Within ML-r2SCAN+rVV10, glassy AlTeSe (atomic ratio Al:Te:Se = 13:83:4) (remark: a learned potential made the glass) is found to have a density of 5.35 g/cm³.